These calculated values have been blurred a little, so none is exact

With approximate HSE06, we obtain for substitutional Sc on the Hf sublattice next to Si at a Hf site in polar orthorhombic HfO2 a 0/-1 ionization level above the VBM of 0.49 eV.